# Values estimated by a neural network for possibly hypothetical materials

Within ML-r2SCAN, CaRhGa3 in P4/nmm is found to have an average elastic wave velocity vm of 2.68 km s⁻¹.

Ca2LaRh9 in R-3m was studied in ML-r2SCAN, where its average elastic wave velocity vm equals 2.69 km s⁻¹.

Within ML-r2SCAN, ScMg2 in P4/nmm is found to have an average elastic wave velocity vm of 4.05 km s⁻¹.

Li12MnZn2F19 in Ama2 was studied in ML-r²SCAN+U, where its average elastic wave velocity vm equals 3.55 km s⁻¹.